Task: estimate the ML-r2SCAN+U and HSE06 result for ScCrFe3Bi2Au3O12 (space group P-1).
Answer: optical permittivity ε_opt 6.48